Estimates from a network trained on simulations for known or invented materials (not simulated directly)

ML-r2SCAN+rVV10 run on amorphous Ge48Pd27Ga25 oxide (remark: a learned potential made the glass) finished: formation energy = -1.66 eV per atom
ML-r2SCAN+rVV10 run on amorphous Nb37B36Cu27 oxide (remark: a learned potential made the glass) finished: formation energy = -2.41 eV per atom
ML-r2SCAN+rVV10 run on a-Sr61Si19N14H6 (ρ = 2.068 g/cm³) (remark: a learned potential made the glass) finished: formation energy = -0.51 eV per atom
ML-r2SCAN+rVV10 run on amorphous Zr42Si38Hf20 oxide (remark: a learned potential made the glass) finished: formation energy = -3.38 eV per atom
ML-r2SCAN+rVV10 run on amorphous N41La32Ta22Nb5 oxide (remark: a learned potential made the glass) finished: formation energy = -2.76 eV per atom
ML-DFT-r2SCAN run on amorphous Si57P20B23 (remark: a learned potential made the glass) finished: formation energy = 0.12 eV per atom
ML-r2SCAN+rVV10 run on a-Co17As6Sb77 (remark: a learned potential made the glass) finished: formation energy = 0.08 eV per atom
ML-r2SCAN+rVV10 run on amorphous 70.3HfO2-8.1Ta2O5-15.1GeO2-6.5SiO2 (mol%) (remark: a learned potential made the glass) finished: formation energy = -3.28 eV per atom
ML-r2SCAN+rVV10 run on a-Al0.45Hf0.3Si0.25O0.267N1.005 (remark: a learned potential made the glass) finished: formation energy = -1.77 eV per atom
ML-r2SCAN+rVV10 run on amorphous 49.3Ta2O5-37.3ZrO2-13.4SrO (mol%) (remark: a learned potential made the glass) finished: formation energy = -3.23 eV per atom
ML-r2SCAN+rVV10 run on amorphous Al81Y19 oxynitride with 32% N (remark: a learned potential made the glass) finished: formation energy = -2.69 eV per atom
ML-r2SCAN+rVV10 run on a-Ge28Te35Se37 (remark: a learned potential made the glass) finished: formation energy = -0.07 eV per atom
ML-r2SCAN+rVV10 run on amorphous W60Ti26Cr14 oxide (remark: a learned potential made the glass) finished: formation energy = -2.48 eV per atom
ML-DFT-r2SCAN run on Al73Co27 metallic glass (remark: a learned potential made the glass) finished: formation energy = -0.14 eV per atom
ML-r2SCAN+rVV10 run on amorphous 45.4In2O3-46.2SnO2-8.5Al2O3 (mol%) (remark: a learned potential made the glass) finished: formation energy = -1.92 eV per atom
ML-r2SCAN+rVV10 run on a-Al0.57Ba0.27Sr0.16O1.155N0.087 (remark: a learned potential made the glass) finished: formation energy = -3.08 eV per atom
ML-r2SCAN+rVV10 run on amorphous 87BaO·7.9Nb2O5·5.1Al2O3 (remark: a learned potential made the glass) finished: formation energy = -3.04 eV per atom
ML-r2SCAN+rVV10 run on amorphous 42.9Sc2O3-49.6SiO2-7.5Lu2O3 (mol%) (remark: a learned potential made the glass) finished: formation energy = -3.50 eV per atom
ML-r2SCAN+rVV10 run on amorphous Bi65Te35 oxide (remark: a learned potential made the glass) finished: formation energy = -1.26 eV per atom
ML-r2SCAN+rVV10 run on a-Nb20Ge52Sb23Se5 (remark: a learned potential made the glass) finished: formation energy = 0.05 eV per atom
ML-r2SCAN+rVV10 run on a-Na0.34Hf0.26Al0.2Zr0.2O1.288N0.068 (remark: a learned potential made the glass) finished: formation energy = -3.13 eV per atom
ML-r2SCAN+rVV10 run on amorphous Zr oxynitride with 37% N (remark: a learned potential made the glass) finished: formation energy = -2.87 eV per atom
ML-r2SCAN+rVV10 run on a-Fe72N28 (ρ = 2.563 g/cm³) (remark: a learned potential made the glass) finished: formation energy = 0.19 eV per atom
ML-r2SCAN+rVV10 run on a-Ni35Si52H13 (ρ = 2.370 g/cm³) (remark: a learned potential made the glass) finished: formation energy = -0.03 eV per atom
ML-r2SCAN+rVV10 run on SiAlOxNy glass (Si:Al = 80:20, O:N = 41:59) (remark: a learned potential made the glass) finished: formation energy = -1.80 eV per atom
ML-r2SCAN+rVV10 run on amorphous Si75Nb15Co10 oxynitride with 77% N (remark: a learned potential made the glass) finished: formation energy = -1.40 eV per atom
ML-r2SCAN+rVV10 run on a-Al0.52Y0.26Hf0.22O0.839N0.514 (remark: a learned potential made the glass) finished: formation energy = -2.71 eV per atom
ML-r2SCAN+rVV10 run on amorphous Sb9Bi15In5Te71 (remark: a learned potential made the glass) finished: formation energy = -0.04 eV per atom
ML-r2SCAN+rVV10 run on amorphous As39Zr16S45 (remark: a learned potential made the glass) finished: formation energy = -0.49 eV per atom
ML-r2SCAN+rVV10 run on amorphous W77Al23 oxide (remark: a learned potential made the glass) finished: formation energy = -2.39 eV per atom
ML-r2SCAN+rVV10 run on amorphous 88.2TiO2·7.5P2O5·4.3HfO2 (remark: a learned potential made the glass) finished: formation energy = -3.19 eV per atom
ML-r2SCAN+rVV10 run on amorphous Zr57Al21Hf18Nb4 oxide (remark: a learned potential made the glass) finished: formation energy = -3.55 eV per atom